Estimates, from a fitted model

Columns: ML-estimated enthalpy of formation ΔH_f [eV/atom]; ML-estimated bulk modulus K [GPa]; ML-estimated highest zone-centre phonon frequency [cm⁻¹]; ML-estimated thermal conductivity [W/mK]; ML-estimated mean atomic volume [Å³]
Li2SiP4O13 | -2.61 55 1300 2.25 11.66
H₄Sb | 0.26 5.4 2500 5.0 16.57
Ti0.94V0.06O2 | -3.23 200 830 5.4 10.74
AlGa2 | -0.05 66 280 74 17.98
MnSn₀.₈Si₀.₂ | -0.12 78 320 7.0 16.99
CeH₂₂ | -0.03 6.1 3300 3.30 10.25
CaDy₂O₄ | -3.71 120 630 2.12 13.98
CSiV₂ | -0.56 210 690 32.9 11.24
VCd2HO5 | -1.74 78 1900 2.15 12.48
CaMo₂O₈S | -2.14 39 1100 1.94 14.77
La3TmP4 | -1.71 90 280 2.11 25.8
Sr2Ti5C2O11 | -2.89 120 1100 2.29 12.11
Y4Cd2WO11 | -3.03 150 750 2.11 13.24
Li₂S₃Si | -1.25 40 580 4.29 19.31
Cl₂Ge | -0.91 19 310 1.57 26.0
H₂LiOP | -1.00 15 2400 2.76 11.15
Eu₃₁Mn₉ | -0.05 16 130 1.28 38.4
ScTiO3 | -3.53 180 660 4.69 10.75
Na₂O₃Ti | -2.68 65 770 2.85 13.04
K₀.₉Rb₀.₁Cl | -2.26 18 160 3.25 31.9
BaC₃Si | -0.20 79 1300 16.3 16.00
Cu₃Pt₅ | -0.10 230 230 72 13.89
BaMgO₂ | -2.96 90 600 2.77 16.05
Ge₃Pt₂ | -0.38 150 240 20.0 17.14
Au₅W₃ | 0.19 220 190 30.7 16.36
Cu₃Se₂Tl | -0.22 43 200 0.54 19.68
AgO₂Tl₃ | -0.52 27 400 1.12 21.3
AgMn [No. 221] | 0.02 80 190 44.1 16.65
Li₃N₃W [No. 9] | -0.75 63 940 4.93 11.40
Cl₈HfLi₂Zn | -1.94 21 390 0.84 23.1
GaLa₂Ni₂ | -0.46 64 210 9.7 21.2
Mn₂Rh₃ | -0.27 170 250 33.2 13.98